Machine-learning estimates, not calculations

crystal & symmetry & system & method & remark & (6-/4-) thermodynamic transition level above the valence band edge [eV] \\
\hline
HfO2 & Pca21 & Zr_Hf-W_Hf complex & estimated HSE06 & shallow levels aren't counted & 5.86 \\